Predictions of a model fitted to DFT for known or invented materials (not simulated directly)

ML-r2SCAN run on HfPo7O16 [C2/c] finished: electron effective mass m* = 1.0 m_0